Predictions of a model fitted to DFT for known or invented materials.

1. KLiZnGeP4 [I-4], (101) surface: ML-r2SCAN surface energy 0.51 J/m²
2. Ba5Ge3O (110) surface [P4/ncc, tetragonal]: ML-r2SCAN+rVV10 surface energy 0.62 J/m²